Learned estimates of DFT results for real and hypothetical materials:

ML-r2SCAN meta-GGA predicts that TiYZnS4 (Imma) (temperature: 300 K) has a lattice contribution to thermal conductivity in the isotopically pure limit of 5.6 W m⁻¹ K⁻¹.
ML-r2SCAN meta-GGA gives SrGa2Ge2O8 (P21/c) (at 300 K) a lattice contribution to thermal conductivity in the isotopically pure limit of 2.68 W m⁻¹ K⁻¹.
ML-r2SCAN meta-GGA predicts that TaGd2O5 (Cm) (temperature: 300) has an average lattice thermal conductivity κL at 300 K without isotope scattering (Boltzmann transport equation, r2SCAN) of 5.5 W m⁻¹ K⁻¹.
ML-r2SCAN+rVV10 predicts that GeSiTe3 (R-3) (temperature: 300) has an average lattice thermal conductivity κL at 300 K without isotope scattering (Boltzmann transport equation, r2SCAN) of 1.43 W m⁻¹ K⁻¹.
ML-r2SCAN+rVV10 predicts that CoH25C29N5O7 (P-1) (temperature: 300 K) has a lattice contribution to thermal conductivity in the isotopically pure limit of 2.12 W m⁻¹ K⁻¹.
ML-r2SCAN meta-GGA gives CuSm2RbS4 (Cmcm) an average lattice thermal conductivity κL at 300 K without isotope scattering (Boltzmann transport equation, r2SCAN) of 2.63 W m⁻¹ K⁻¹.
ML-r2SCAN meta-GGA gives CuZnBaO3 (C2/m) (temperature: 300 K) a lattice contribution to thermal conductivity in the isotopically pure limit of 4.0 W m⁻¹ K⁻¹.
ML-r2SCAN meta-GGA predicts that ScAl2V8B11O33 (R32) (temperature: 300 K) has a lattice contribution to thermal conductivity in the isotopically pure limit of 13.7 W m⁻¹ K⁻¹.